Calculated results with some random noise added

compound	symmetry	case	method	remark	result
bulk 2H-WSe2	-	Ta on W's site next to a vacancy of W	approximate HSE06	-	binding energy, neutral complex from neutral partners 0.54 eV
hexagonal La2O3	P-3m1	Ge_La-N_O complex	approximate HSE06	the host may rearrange around Ge_La–N_O(-2)	binding energy of the complex formed via Ge_La(-1) + N_O(-1) → Ge_La–N_O(-2) 0.63 eV
α-Al2O3	-	Cl on the O site next to La replacing an Al atom	approximate HSE06	Cl_O–La_Al(-1) has rearranged away from the named sites; the host may rearrange around Cl_O–La_Al(-1); the host may rearrange around Cl_O(-1)	energy gain upon Cl_O(-1) + La_Al(0) → Cl_O–La_Al(-1) 0.8 eV
β-Ga2O3	-	C_O-Fe_Ga pair	approximate HSE06	-	binding energy associated with C_O(-1) + Fe_Ga(0) → C_O–Fe_Ga(-1) 0.47 eV
zinc-blende InP	-	single Si atom replacing In and N on the P sublattice on neighbouring sites	approximate HSE06	-	binding energy of the pair in charge state +1 -0.04 eV
bixbyite In2O3	-	C occupying one O site next to the Ti_In substitutional defect	approximate HSE06	C_O–Ti_In(+7) has rearranged away from the named sites; the host may rearrange around C_O–Ti_In(+7); C_O–Ti_In(+7) may not be converged; C_O(+6) may not be converged	binding energy (positive if they attract) (C_O(+6) + Ti_In(+1) → C_O–Ti_In(+7)) -0.79 eV
zinc-blende ZnSe	-	V_Se defect and the Al-on-Zn substitution side by side	approximate HSE06	the host may rearrange around Al_Zn–v_Se(-1)	stabilization energy of the pair in Al_Zn(+1) + v_Se(0) + 2 e⁻ → Al_Zn–v_Se(-1) 1.37 eV
alpha-quartz SiO2	P3221	Hf on Si's site next to interstitial F	approximate HSE06	Hf_Si–F_i can rearrange into a lower defect; F_i can rearrange into a lower defect	binding energy with the Fermi level at the conduction band's bottom 1.18 eV
anatase TiO2	-	H interstitial beside Mg on the Ti site	approximate HSE06	-	energy gain upon Mg_Ti(-2) + H_i(+1) → Mg_Ti–H_i(-1) 0.59 eV
diamond	-	substitutional germanium on the carbon sublattice next to a S_C substitution	approximate HSE06	-	binding energy (positive if they attract) (Ge_C(0) + S_C(+1) → Ge_C–S_C(+1)) -0.78 eV
beta-Si3N4	-	C atom occupying a N site next to an O atom at an interstitial site	approximate HSE06	-	energy released by the reaction C_N(+1) + O_i(0) → C_N–O_i(+1) 2.26 eV
m-ZrO2	-	F substituting for O with Y occupying one Zr site as its nearest neighbour	approximate HSE06	-	binding energy of the -1 complex -0.01 eV
hafnon (HfSiO4)	-	substitutional P on the Si site paired with a single Si atom replacing Hf at nearest-neighbour distance	approximate HSE06	P_Si–Si_Hf(-5) can rearrange into a lower defect; P_Si–Si_Hf(-5) may not be converged; some electrons of P_Si(-3) may be the host's own	binding energy for P_Si(-3) + Si_Hf(-2) → P_Si–Si_Hf(-5) 1.56 eV
cubic GaP	-	P monovacancy adjacent to an empty Ga lattice site	approximate HSE06	the host may rearrange around v_Ga–v_P(-4); v_Ga can rearrange into a lower defect; v_P can rearrange into a lower defect	binding energy of the pair in charge state -4 0.35 eV
hexagonal BN	-	C on the B sublattice and substitutional N on the B site on neighbouring sites	approximate HSE06	N_B(+2) may not be converged	Fermi-level-dependent binding energy at the valence band's top -1.73 eV
InGaZnO4	P2/m	substitutional Sn on the Ga site as a nearest neighbour of a vacant Ga site, an ordered alloy	approximate HSE06	v_Ga can rearrange into a lower defect	binding energy for E_F pinned at the conduction band's bottom 1.34 eV
4H-SiC	-	Ga substituting for Si and a vacancy left by a missing C atom on neighbouring sites	approximate HSE06	-	pair binding energy at total charge -1 1.21 eV
silicon	-	C on Si's site next to interstitial F	approximate HSE06	-	complex binding energy for total charge -1 1.11 eV
zircon, ZrSiO4	-	substitutional nitrogen on the oxygen sublattice paired with nitrogen replacing an oxygen atom	approximate HSE06	-	energy released by the reaction N_O(0) + N_O(0) → N_O–N_O(0) 1.08 eV
HfZrO4	Pc	one Al atom in place of a host Zr atom with N at a site normally held by O as its nearest neighbour, an ordered alloy	approximate HSE06	-	energy lowering upon pairing, Al_Zr(-1) + N_O(+2) → Al_Zr–N_O(+1) 1.67 eV
hexagonal GaN	-	nearest-neighbour pair of Li occupying one Ga site and the In-on-Ga substitution	approximate HSE06	-	binding energy for In_Ga(0) + Li_Ga(-1) → In_Ga–Li_Ga(-1) -0.28 eV
CuAu-I ordered InGaAs2	P-4m2	nearest-neighbour pair of Si substituting for In and a vacant As site, an ordered alloy	approximate HSE06	the host may rearrange around Si_In–v_As(0)	neutral binding energy -0.49 eV
monoclinic HfO2	-	Al on Hf's site next to N on O's site	approximate HSE06	Al_Hf–N_O(+4) has rearranged away from the named sites	fixed-charge binding energy (q = +4) 3.68 eV
zinc-blende GaAs	F-43m	N_As-Te_As complex	approximate HSE06	-	binding energy for N_As(0) + Te_As(+1) → N_As–Te_As(+1) 0.11 eV
bulk 2H-MoS2	-	F-on-S substitution with the O_S substitutional defect as its nearest neighbour	approximate HSE06	-	stabilization energy of the pair in F_S(+1) + O_S(0) → F_S–O_S(+1) 0.4 eV
romarchite (SnO)	-	complex of F substituting for O and a missing O atom	approximate HSE06	-	binding energy associated with F_O(+1) + v_O(+2) → F_O–v_O(+3) -0.13 eV
tetragonal SrTiO3	-	single Nb atom replacing Ti with an empty Sr lattice site as its nearest neighbour	approximate HSE06	sensitive to the host's soft mode; the perfect host can distort, which the reference lacks	binding energy of the complex formed via Nb_Ti(+1) + v_Sr(-2) → Nb_Ti–v_Sr(-1) 0.2 eV
wurtzite AlN	-	Ge on Al's site next to interstitial N	approximate HSE06	-	complex binding energy, Ge_Al(+1) + N_i(0) → Ge_Al–N_i(+1) 0.33 eV
zincite (ZnO)	-	Ag on Zn's site next to Sn on Zn's site	approximate HSE06	-	binding energy (positive if they attract) (Fermi level at the valence band's top) -0.24 eV
cubic Sc2O3	Ia-3	nearest-neighbour pair of an interstitial H atom and interstitial H	approximate HSE06	-	defect-pair binding energy for H_i(-1) + H_i(-1) → H_i–H_i(-2) -0.14 eV
zinc-blende GaSb	-	Ga_Sb-Te_Sb complex	approximate HSE06	-	Fermi-level-dependent binding energy at the conduction band's bottom 0.43 eV
zinc-blende CdTe	F-43m	nearest-neighbour pair of the Na_Cd substitutional defect and one Ag atom in place of a host Cd atom	approximate HSE06	-	complex binding energy, Ag_Cd(0) + Na_Cd(-1) + h⁺ → Ag_Cd–Na_Cd(0) 0.53 eV